Estimates for ideal, clean interfaces

ML-r²SCAN+rVV10 gives TmAu(100)/strontium nitride iodide (0001) (remark: this method failed a lab check: work of separation) an interfacial work of separation of 0.73 J/m2.

ML-r²SCAN+rVV10 gives VRh₃(110)/copper gallium sulfide (103) (remark: this method failed a lab check: work of separation) an interfacial work of separation of 2.85 J/m2.

ML-r²SCAN+rVV10 predicts that P21212 Pd7Se4(010) on Fm-3m Na2Te(110) (remark: this method failed a lab check: work of separation) has an interfacial work of separation of 1.09 J/m2.

ML-r²SCAN+rVV10 gives platinum(110)/gallium arsenide (111)A (remark: this method failed a lab check: work of separation) an interfacial work of separation of 3.26 J/m2.

ML-r²SCAN+rVV10 predicts that ruthenium(0001)/nickel monosilicide (001) has an interfacial work of separation of 4.2 J/m2.

ML-r²SCAN+rVV10 predicts that I-42d CuAlS2(110) on Fm-3m Li2Te(110) has an interfacial work of separation of 0.48 J/m2.

ML-r²SCAN+rVV10 predicts that scandium monoselenide (100)/cobalt disilicide (110) has an interfacial work of separation of 2.09 J/m2.

ML-r²SCAN+rVV10 predicts that Fm-3m Ba2MgWO6(110) on Imma MgB7(010) has an interfacial work of separation of 2.29 J/m2.

ML-r²SCAN+rVV10 predicts that Pm-3m FeRh(110) on Fddd Ag2SeO4(011) (remark: this method failed a lab check: work of separation) has an interfacial work of separation of 1.82 J/m2.

ML-r²SCAN+rVV10 gives Fm-3m Au(111) on Ia-3 In2O3(100) (remark: this method failed a lab check: work of separation) an interfacial work of separation of 1.14 J/m2.

ML-r²SCAN+rVV10 gives potassium hexafluorosilicate (110)/lanthanum zirconate (110) an interfacial work of separation of 0.45 J/m2.

ML-r²SCAN+rVV10 gives yttrium phosphide (100)/LiTl(110) an interfacial work of separation of 0.85 J/m2.

ML-r²SCAN+rVV10 gives cobalt aluminide (110)/tantalum phosphide (101) an interfacial work of separation of 3.43 J/m2.

ML-r²SCAN+rVV10 gives LaAsTe(001)/selenium(101̄0) an interfacial work of separation of 0.6 J/m2.

ML-r²SCAN+rVV10 gives Ti₃AlN(100)/titanium aluminide (101) an interfacial work of separation of 3.13 J/m2.

ML-r²SCAN+rVV10 predicts that P42/mnm RuO2(110) on P4/nmm BiOCl(001) (remark: this method failed a lab check: work of separation) has an interfacial work of separation of 0.41 J/m2.

ML-r²SCAN+rVV10 predicts that Pd-terminated PdCoO₂(0001) covered by cadmium(0001) (remark: this method has passed no lab check, and failed one on pairs that react) has an interfacial work of separation of 3.11 J/m2.

ML-r²SCAN+rVV10 gives triiron silicide (100)/titanium nitride (100) an interfacial work of separation of 3.13 J/m2.

ML-r²SCAN+rVV10 predicts that NdMg₂(110)/gadolinium tantalate (010) (remark: this method failed a lab check: work of separation) has an interfacial work of separation of 1.31 J/m2.

ML-r²SCAN+rVV10 gives Fd-3m LaRu2(111) on Pmn21 WTe2(001) an interfacial work of separation of 1.4 J/m2.

ML-r²SCAN+rVV10 gives tantalum tetratelluride (110)/Th₃Sb₄(110) (remark: this method failed a lab check: work of separation) an interfacial work of separation of 0.88 J/m2.

ML-r²SCAN+rVV10 predicts that Fm-3m Ag(111) on Im-3m Na(111) has an interfacial work of separation of 1.07 J/m2.

ML-r²SCAN+rVV10 predicts that Pm-3m NbIr3(110) on Fm-3m Al(100) has an interfacial work of separation of 5.5 J/m2.

ML-r²SCAN+rVV10 predicts that niobium-tin(111)/TiRe(111) has an interfacial work of separation of 6.21 J/m2.

ML-r²SCAN+rVV10 predicts that Pbcn Mo2C(101) on Pnma PtGe(011) has an interfacial work of separation of 3.62 J/m2.

ML-r²SCAN+rVV10 predicts that CaTi₂O₄(001)/InGaO₃(101̄2) (remark: this method failed a lab check: work of separation) has an interfacial work of separation of 2.09 J/m2.

ML-r²SCAN+rVV10 gives SnSb₂Te₄(0001)/CaZn₂As₂(0001) an interfacial work of separation of 0.48 J/m2.

ML-r²SCAN+rVV10 predicts that P4/nmm WO3(001) on Pca21 HfO2(110) has an interfacial work of separation of 0.72 J/m2.

ML-r²SCAN+rVV10 gives Ni₂In₃(0001)/dimolybdenum boride (101) an interfacial work of separation of 3 J/m2.

ML-r²SCAN+rVV10 gives AlTi₄N₃(0001)/aluminum antimonide (100) (remark: this method failed a lab check: work of separation) an interfacial work of separation of 2.89 J/m2.

ML-r²SCAN+rVV10 gives Zr-terminated strontium zirconate (101) covered by lanthanum(001) (remark: this method failed a lab check: a work of adhesion's change between two substrates) an interfacial work of separation of 1.68 J/m2.

ML-r²SCAN+rVV10 predicts that hafnium carbide (100)/arsenic pentoxide (100) (remark: this method failed a lab check: work of separation) has an interfacial work of separation of 2.31 J/m2.